Estimates, from a fitted model

Columns: ML-estimated total thermal conductivity [W m⁻¹ K⁻¹]; ML-estimated bulk modulus [GPa]; ML-estimated Hill shear modulus [GPa]
Mn2Si: 9, 153, 96
SnTe2: 1.7, 29.0, 14.3
Sc0.3Yb1.7Si2O7: 4.0, 153, 68
Sc0.92Al0.08Cl0.98: 1.8, 46.7, 23.4
VTmS4: 2.2, 58, 22.9
Ca0.9Mg0.1CO3 [R-3c]: 2.9, 76, 35.2
LiBi(WO4)2: 1.6, 90, 41.3
RbHo(WS4)2: 1.4, 24.3, 11.7
ScCoS: 8.0, 134, 74
CsKCl2: 1.4, 17.1, 8.5
Cr0.62CuSn1.38S4: 1.1, 67, 30.5
Cs2AgBiBr3.48Cl2.52 [Fm-3m]: 0.35, 24.9, 9.2
Ag0.99Na0.01InTe2 [I-42d]: 1.6, 34.5, 13.8
Nd6Ba(SiSe7)2: 0.66, 56, 27.9
YTlTe2: 1.0, 32.6, 19.7
Cu3NbS3.93Se0.07 [P-43m]: 3.8, 43.9, 25.5